# Machine-learning estimates for materials that may not exist

Calculations on Os2NiGa (P4/mmm) with ML-DFT-r2SCAN yield an unscreened free-carrier plasma energy ħω_p of 5.0 eV.
Calculations on Mo2Hf3Si (P63/mmc) with ML-DFT-r2SCAN yield an unscreened free-carrier plasma energy ħω_p of 3.2 eV.
Calculations on F4Ga3Al (Pmm2) with ML-DFT-r2SCAN yield an unscreened free-carrier plasma energy ħω_p of 3.7 eV.
Calculations on Mg2Rh5B3 (P4/mbm) with ML-DFT-r2SCAN yield an unscreened free-carrier plasma energy ħω_p of 4.3 eV.
With ML-DFT-r2SCAN, we obtain for Sr12Y5Mg13Ag3Pd (Fmm2) an unscreened free-carrier plasma energy ħω_p of 2.2 eV.
Calculations on orthorhombic MgNi6Sb3Pd6 (Pmmn, orthorhombic) with ML-DFT-r2SCAN yield an unscreened free-carrier plasma energy ħω_p of 3.5 eV.
Calculations on monoclinic Ca2NiPd2 (C2/m, monoclinic) with ML-DFT-r2SCAN yield an unscreened free-carrier plasma energy ħω_p of 3.0 eV.
With ML-DFT-r2SCAN, we obtain for tetragonal Mg2NbIr4Ga3 (P-4m2, tetragonal) an unscreened free-carrier plasma energy ħω_p of 3.4 eV.
With ML-DFT-r2SCAN, we obtain for tetragonal Ba9Cu16Si2Sn6Au4 (P4/mmm, tetragonal) an unscreened free-carrier plasma energy ħω_p of 3.0 eV.
Calculations on tetragonal Zr2VMn (P4/mmm, tetragonal) with ML-DFT-r2SCAN yield an unscreened free-carrier plasma energy ħω_p of 3.3 eV.
With ML-DFT-r2SCAN, we obtain for tetragonal CaPd4As2 (P42/mnm, tetragonal) an unscreened free-carrier plasma energy ħω_p of 3.8 eV.
Calculations on tetragonal Mg7Ni16SnO32 (I-42m, tetragonal) with ML-r2SCAN+U yield an unscreened free-carrier plasma energy ħω_p of 1.2 eV.